Rough figures, taken from calculations and perturbed at random.

With exchange and correlation described by approximate r2SCAN, the top of the highest hop in which the guest moves for Sb migration by the vacancy mechanism in SiC (F-43m, 3C, on Si's site, paired with a vacancy of Si, charge 0, unpaired electrons: 1) is about 3.76 eV.
Q: What is the approximate HSE06 top of the highest hop in which the guest moves for the Be–vacancy pair moving on the B sublattice in boron nitride (F-43m, zinc-blende, q = -4) (remark: The guest and the vacancy have formal charges of one sign, so they may repel, and be kept together only by the definition)? A: about 2.5 eV.
The approximate r2SCAN top of the highest hop in which the guest moves for In migration by the vacancy mechanism in BN (F-43m, zinc-blende, on B's site, paired with a vacancy of B, charge -3) is 0.39 eV.
For the Ge–vacancy pair moving on the La sublattice in lanthana (P-3m1, hexagonal, q = -2) (remark: The lowest form's or the saddle's largest moves, in the smaller cell and then in HSE06, add up to over 0.8 Å, so HSE06's value is less sure), the approximate r2SCAN top of the highest hop in which the guest moves is about 1.85 eV.
Q: What is the approximate r2SCAN top of the highest hop in which the guest moves for the Sn–vacancy pair moving on the Ir sublattice in iridium? A: 0.9 eV.
The top of the highest hop in which the guest moves obtained with approximate r2SCAN for the Mg–vacancy pair moving on the Rh sublattice in rhodium metal is 0.79 eV.
Going by approximate r2SCAN, the top of the highest hop in which the guest moves for the Hf–vacancy pair moving on the Al sublattice in aluminum oxide (R-3c, corundum, q = -2) should be about 2.4 eV.
[approximate r2SCAN] The top of the highest hop in which the guest moves for the As–vacancy pair moving on the Te sublattice in zinc telluride (q = +1) is about 2.12 eV.
